1. Mg4PtZn2 (R-3m): ML-r2SCAN ρλ 13.7 ×10⁻¹⁶ Ω m²
2. ErMg<sub>14</sub>ZnAg<sub>6</sub>Pd (I4/mmm): ML-r2SCAN ρλ 15.5 ×10⁻¹⁶ Ω m²